ML-r²SCAN predicts that a Pt2Cu(201) slab (No. 12) has a surface energy of 1.75 J/m2.